Estimated by a model fitted to DFT

Q: What does ML-estimated r²SCAN+rVV10 give for cubic MgAl$_{2}$O$_{4}$(110) covered by hexagonal YB$_{2}$(11$\bar{2}$0) (remark: this method failed a lab check: work of separation)?
A: The interface separation energy is 2.6 J/m2.

Q: What does ML-estimated r²SCAN+rVV10 give for tetragonal Sn(100) covered by fcc Cu(111)?
A: The interface separation energy is 2.1 J/m2.

Task: estimate the ML-estimated r²SCAN+rVV10 result for orthorhombic NiGe(011) covered by orthorhombic Pt$_{2}$Ge$_{3}$(201).
Answer: interface separation energy 2 J/m2

Q: What does ML-estimated r²SCAN+rVV10 give for F-43m BeSe(110) on Cmm2 V2MoO8(010)?
A: The interface separation energy is 1 J/m2.

Q: What does ML-estimated r²SCAN+rVV10 give for hexagonal BaAgSb(10$\bar{1}$0) covered by fcc Th(100) (remark: this method failed a lab check: work of separation)?
A: The interface separation energy is 1.1 J/m2.

Task: estimate the ML-estimated r²SCAN+rVV10 result for SiO$_{2}$(001) (P4$_{1}$2$_{1}$2) covered by hexagonal Co(10$\bar{1}$1) (remark: this method failed a lab check: work of separation).
Answer: interface separation energy 2 J/m2

Task: estimate the ML-estimated r²SCAN+rVV10 result for rhombohedral NaLuS$_{2}$(10$\bar{1}$4) covered by cubic YZn(100) (remark: this method failed a lab check: work of separation).
Answer: interface separation energy 1.1 J/m2

Q: What does ML-estimated r²SCAN+rVV10 give for cubic InAs(111)A covered by hexagonal HfB$_{2}$(10$\bar{1}$1) (remark: this method failed a lab check: work of separation)?
A: The interface separation energy is 1.6 J/m2.